Calculated results with some random noise added

{"formula": "rocksalt MgO", "case": "lithium–boron complex (Li_Mg–B_Mg)", "xc": "approximate HSE06", "remark": "some electrons of B_Mg(-2) may be the host's own", "binding energy (positive if they attract) (Fermi level at the conduction band's bottom) [eV]": 0.19}